Estimates, from a fitted model

# ML-estimated highest phonon frequency [cm-1]; ML-estimated volume per atom [Å³]; ML-estimated nanoindentation hardness [HV]; ML-estimated shear modulus G [gigapascals]
NiH3C4N3O4 3262, 11.59, 302, 14.9
TmSbO4 781, 12.36, 721, 72
tetragonal KRhF4 (space group #140) 565, 14.65, 325, 23.1
orthorhombic CaGe2Bi2O8 (space group #71) 849, 14.40, 514, 36.3
CuH2CBrO3 3479, 12.37, 207, 11.7
Ta2Al3As3H2O18 1622, 12.27, 765, 51
Ho2O6TiZn 708, 11.52, 1043, 77
tetragonal Ir0.83Co0.17O2 (space group #136) 786, 10.56, 1461, 89
K3Ge9Sb12As 256, 30.0, 272, 15.1
orthorhombic Nd2NaHO3 (space group #71) 965, 13.92, 554, 49.4
GaPSe3 461, 24.7, 201, 14.5
Al3B2F3O6 1317, 9.14, 1115, 100
La3Fe5O12 729, 12.91, 865, 59
Cs0.9Rb0.1Tl0.89Br3 166, 38.9, 52, 6.0
KYb(NH2)4 3194, 10.72, 310, 15.3
TiFeBi0.7Sm0.3PbO6 720, 12.75, 502, 49.3